Values estimated by a neural network.

We ran ML-r2SCAN+U on Cr2CuCaRa2F14 [C2/c] (temp. 300 K) and found that its phonon frequency at which cumulative κ_lat reaches 90% of the total is 169 cm⁻¹.
When the Pt(100)/hexagonal La(0001) interface is calculated with ML-r2SCAN+rVV10, the CPD is 2.44 eV.